Estimated by a model fitted to DFT

YAlO3(100) deposited on Ba3GeO(010) was studied in surrogate r2SCAN+rVV10, where its interface separation energy equals 1.34 J/m^2.

Co2Si(001) deposited on HfSe2(0001) was studied in surrogate r2SCAN+rVV10 (remark: this method failed a lab check: work of separation), where its interface separation energy equals 0.81 J/m^2.

Within surrogate r2SCAN+rVV10, Zr(10-11) deposited on cubic GaN(110) (remark: this method failed a lab check: work of separation) is found to have an interface separation energy of 3.61 J/m^2.

tetragonal HfO2(001) deposited on GaP(100) was studied in surrogate r2SCAN+rVV10, where its interface separation energy equals 0.53 J/m^2.